Learned estimates of DFT results for real and hypothetical materials

compound & theory & remark & n-type Schottky barrier [eV] \\
\hline
La5Si3 on 3C-SiC(001) & ML-r2SCAN with HSE06 band edges & this method failed a lab check & 0.42 \\